Within ML-DFT-r2SCAN, Au1 Cu1 Hf1 Mg1 (F$\bar{4}$3m) is found to have a R at λ = 650 nm of 55 %.
H1 O1 P1 (P2$_1$) was studied in ML-r2SCAN+rVV10, where its phonon free energy F$_{ph}$(298 K) equals 121 meV atom⁻¹.